Machine-learning estimates, not calculations

Fm-3m NbN(100) on I4/mcm TiSb2(101) by ML-r2SCAN+rVV10 -> work of separation (WoS) 1.4 J/m^2
film of hexagonal Mg(0001) on cubic Cu3TaS4(110) by ML-r2SCAN+rVV10 (remark: this method failed a lab check: work of separation) -> work of separation (WoS) 0.87 J/m^2
film of tetragonal CaHCl(001) on PbFCl-type CaHBr(001) by ML-r2SCAN+rVV10 -> work of separation (WoS) 0.39 J/m^2
film of fcc Pb(110) on monoclinic ScNbO4(010) by ML-r2SCAN+rVV10 (remark: this method failed a lab check: work of separation) -> work of separation (WoS) 0.41 J/m^2
Ce(111) coating on Mg-terminated MgB2(0001) by ML-r2SCAN+rVV10 (remark: this method has passed no lab check, and failed one on pairs that react) -> interfacial cleavage energy 2.01 J/m^2
film of bcc Na(110) on WC-type ZrTe(11-20) by ML-r2SCAN+rVV10 -> work of separation (WoS) 0.68 J/m^2
W(110) coating on V-terminated SrVO3(001) by ML-r2SCAN+rVV10 (remark: this method has passed no lab check, and failed one on pairs that react) -> interfacial cleavage energy 3.13 J/m^2
film of WC-type MoP(10-11) on hexagonal AuSn(10-10) by ML-r2SCAN+rVV10 -> work of separation (WoS) 2.07 J/m^2
Ag(001) coating on CoSi(110) by ML-r2SCAN+rVV10 (remark: this method has passed no lab check, and failed one on pairs that react) -> interfacial cleavage energy 2.14 J/m^2
Fd-3m Ag2MoO4(110) on Pn-3m SiC2N4(110) by ML-r2SCAN+rVV10 -> work of separation (WoS) 0.87 J/m^2
film of monoclinic HfTe3(001) on cubic CdS(100) by ML-r2SCAN+rVV10 (remark: this method failed a lab check: work of separation) -> work of separation (WoS) 0.33 J/m^2
film of hexagonal NdGa2(10-11) on orthorhombic BaCu2Se2(100) by ML-r2SCAN+rVV10 (remark: this method failed a lab check: work of separation) -> work of separation (WoS) 2.1 J/m^2
film of tetragonal BaO2(001) on rhombohedral NaInS2(10-14) by ML-r2SCAN+rVV10 -> work of separation (WoS) 0.78 J/m^2
film of tetragonal MoSi2(001) on rhombohedral CdCl2(0001) by ML-r2SCAN+rVV10 (remark: this method failed a lab check: work of separation) -> work of separation (WoS) 0.33 J/m^2
film of hexagonal Ta4AlC3(0001) on rock-salt NdTe(100) by ML-r2SCAN+rVV10 -> work of separation (WoS) 2 J/m^2
film of chalcopyrite CuAlTe2(001) on tetragonal CdSiAs2(101) by ML-r2SCAN+rVV10 -> work of separation (WoS) 0.68 J/m^2